Estimated by a model fitted to DFT

| formula | method | remark | work of separation [J/m²] |
|---|---|---|---|
| Pnma Co2Si(001) on Pnma Ca2Si(100) | ML-predicted r2SCAN+rVV10 | this method failed a lab check: work of separation | 1.63 |
| film of ThTe(100) [Pm-3m] on NaYS2(0001) [R-3m] | ML-predicted r2SCAN+rVV10 | this method failed a lab check: work of separation | 0.72 |
| film of Tm(0001) [P6_3/mmc] on Os(0001) [P6_3/mmc] | ML-predicted r2SCAN+rVV10 | - | 4.39 |
| film of Ni3Si(110) [Pm-3m] on TiNiSn(110) [F-43m] | ML-predicted r2SCAN+rVV10 | this method failed a lab check: work of separation | 4.26 |
| film of CuSe2(101) [Pnnm] on CaPtO3(011) [Cmcm] | ML-predicted r2SCAN+rVV10 | this method failed a lab check: work of separation | 1.25 |
| film of YB2(10-10) [P6/mmm] on Sn(100) [I4_1/amd] | ML-predicted r2SCAN+rVV10 | - | 2.28 |
| film of Na(110) [Im-3m] on Sr3P4(100) [Fdd2] | ML-predicted r2SCAN+rVV10 | this method failed a lab check: work of separation | 0.83 |
| Zr(0001) coating on LaGaO3(120) | ML-predicted r2SCAN+rVV10 | this method failed a lab check: a work of adhesion's change between two substrates | 2.94 |
| Mg(0001) on Nb2O5(111) (B-type pentoxide structure) | ML-predicted r2SCAN+rVV10 | this method failed a lab check: a work of adhesion's change between two substrates | 1.47 |
| film of MoB2(10-14) [R-3m] on MgO(100) [Fm-3m] | ML-predicted r2SCAN+rVV10 | this method failed a lab check: work of separation | 1.21 |
| film of HgIn(11-20) [R-3m] on CuPN2(100) [I-42d] | ML-predicted r2SCAN+rVV10 | this method failed a lab check: work of separation | 1.88 |
| film of Co2MnAl(100) [Fm-3m] on Au2O3(110) [Fdd2] | ML-predicted r2SCAN+rVV10 | this method failed a lab check: work of separation | 5.06 |
| Bi(0001) coating on LaPO4(001) | ML-predicted r2SCAN+rVV10 | this method failed a lab check: a work of adhesion's change between two substrates | 0.33 |
| film of Pd(100) [Fm-3m] on Ba2CaWO6(110) [I4/m] | ML-predicted r2SCAN+rVV10 | this method failed a lab check: work of separation | 1.33 |
| Ibam Ti6Ge5(110) on P-31c Ti3O(10-10) | ML-predicted r2SCAN+rVV10 | - | 3.55 |
| film of BaAg2(011) [Imma] on RbDyO2(0001) [R-3m] | ML-predicted r2SCAN+rVV10 | this method failed a lab check: work of separation | 0.27 |